# Properties predicted by machine learning (not calculations)

We ran ML-r2SCAN with HSE06 band edges on ScGa2 on 6H-SiC(0001) (remark: this method failed a lab check) and found that its electron injection barrier is 0.96 eV.
When a VNi2Ga/diamond(111) Schottky junction is calculated with ML-r2SCAN with HSE06 band edges (remark: this method failed a lab check), the electron injection barrier is 4.08 eV.
We ran ML-r2SCAN with HSE06 band edges on TiH2 on AlN(000-1) (remark: this method failed a lab check) and found that its electron injection barrier is 1.77 eV.
When an AuCu/6H-SiC(0001) Schottky junction is calculated with ML-r2SCAN with HSE06 band edges (remark: this method failed a lab check), the electron injection barrier is 1.36 eV.
When a RhPb2/α-Ga2O3(0001) Schottky junction is calculated with ML-r2SCAN with HSE06 band edges (remark: this method failed a lab check), the electron injection barrier is 1.59 eV.
When a TiNi2Ga/Ge(100) Schottky junction is calculated with ML-r2SCAN with HSE06 band edges (remark: this method failed a lab check), the electron injection barrier is 0.42 eV.
When a Pd/3C-SiC(100) Schottky junction is calculated with ML-r2SCAN with HSE06 band edges (remark: this method failed a lab check), the electron injection barrier is 0.71 eV.
We ran ML-r2SCAN with HSE06 band edges on a Nb3Os/Si(110) Schottky junction, with Se segregation (remark: this method failed a lab check) and found that its electron injection barrier is 0.34 eV.
When a TaAl3/GaAs(100) Schottky junction is calculated with ML-r2SCAN with HSE06 band edges (remark: this method failed a lab check), the electron injection barrier is 0.43 eV.
We ran ML-r2SCAN with HSE06 band edges on Ni on Ga2AsSb(110) (remark: this method failed a lab check) and found that its electron injection barrier is 0.12 eV.
When a Nb2Se/GaN(0001) Schottky junction is calculated with ML-r2SCAN with HSE06 band edges (remark: this method failed a lab check), the electron injection barrier is 0.33 eV.
We ran ML-r2SCAN with HSE06 band edges on a Sc5Si3/Si(100) Schottky junction, with Zn segregation (remark: this method failed a lab check) and found that its electron injection barrier is 0.19 eV.
We ran ML-r2SCAN with HSE06 band edges on a ScGa/CdS(0001) Schottky junction (remark: this method failed a lab check) and found that its electron injection barrier is -0.42 eV.
When a Cu2As/AlGaN2(0001) Schottky junction is calculated with ML-r2SCAN with HSE06 band edges (remark: this method failed a lab check), the electron injection barrier is 1.59 eV.
We ran ML-r2SCAN with HSE06 band edges on a Rh3Te2/BeTe(110) Schottky junction (remark: this method failed a lab check) and found that its electron injection barrier is 2.04 eV.
We ran ML-r2SCAN with HSE06 band edges on a Ti3Pt5/ZnO(10-10) Schottky junction (remark: this method failed a lab check) and found that its electron injection barrier is -0.21 eV.
We ran ML-r2SCAN with HSE06 band edges on Gd3Si5 on c-BN(110) (remark: this method failed a lab check; 4f levels left out) and found that its electron injection barrier is 2.57 eV.
When a Dy/ZnO(0001) Schottky junction is calculated with ML-r2SCAN with HSE06 band edges (remark: this method failed a lab check; 4f levels left out), the electron injection barrier is 0.10 eV.
We ran ML-r2SCAN with HSE06 band edges on a RhSn2/β-Ga2O3(-201) Schottky junction (remark: this method failed a lab check) and found that its electron injection barrier is 0.64 eV.
We ran ML-r2SCAN with HSE06 band edges on a HfRh/GaSb(100) Schottky junction (remark: this method failed a lab check) and found that its electron injection barrier is 0.30 eV.
We ran ML-r2SCAN with HSE06 band edges on PtGa2 on Si(001), with segregated Te (remark: this method failed a lab check) and found that its electron injection barrier is 0.52 eV.
When a FeB4/AlN(0001) Schottky junction is calculated with ML-r2SCAN with HSE06 band edges (remark: this method failed a lab check), the electron injection barrier is 2.44 eV.
When an YIn3/3C-SiC(100) Schottky junction is calculated with ML-r2SCAN with HSE06 band edges (remark: this method failed a lab check), the electron injection barrier is 0.39 eV.
When a HfC/AlN(000-1) Schottky junction is calculated with ML-r2SCAN with HSE06 band edges (remark: this method failed a lab check), the electron injection barrier is 1.25 eV.
When Au5Sn on β-Ga2O3(100) is calculated with ML-r2SCAN with HSE06 band edges (remark: this method failed a lab check), the electron injection barrier is 0.61 eV.
When a NiGe/H-terminated diamond(100) Schottky junction is calculated with ML-r2SCAN with HSE06 band edges (remark: this method failed a lab check), the electron injection barrier is 4.91 eV.
When PdPb2 on AlGaAs2(001) is calculated with ML-r2SCAN with HSE06 band edges (remark: this method failed a lab check), the electron injection barrier is 1.09 eV.
When a TiPt3/O-terminated diamond(111) Schottky junction is calculated with ML-r2SCAN with HSE06 band edges (remark: this method failed a lab check), the electron injection barrier is 3.64 eV.
We ran ML-r2SCAN with HSE06 band edges on an Ag3Sn/SiGe(100) Schottky junction (remark: this method failed a lab check) and found that its electron injection barrier is 0.76 eV.
When an ErPt2/Si(100) Schottky junction is calculated with ML-r2SCAN with HSE06 band edges (remark: this method failed a lab check; 4f levels left out), the electron injection barrier is 0.50 eV.
When an Au3In/InAs(110) Schottky junction is calculated with ML-r2SCAN with HSE06 band edges (remark: this method failed a lab check), the electron injection barrier is -0.26 eV.
When a Rh2Ge/Ge(100) Schottky junction is calculated with ML-r2SCAN with HSE06 band edges (remark: this method failed a lab check), the electron injection barrier is 0.65 eV.